Formula  Symmetry  Functional  Remark  Result
GaN/InN interface on AlN(10−10)  -  ML-HSE06 with spin–orbit coupling  this method failed a lab check  barrier height for holes going from GaN to InN -0.84 eV
yttrium manganese germanide Y3Mn4Ge2  #189  ML-PBEsol with spin–orbit coupling  -  room-temperature resistivity 177 μΩ cm
C5H7N3O2  #2  ML-r2SCAN+rVV10  -  effective hole mass 6.7 m0
amorphous SiO2–HfO2 dielectric stack incorporating a layer of Be–Ho–O with cation fractions of 75% Be and 25% Ho  -  ML-r²SCAN  a learned potential made the glass; this method failed a lab check; the HfO2 is largely crystalline  ΔVth -0.066 V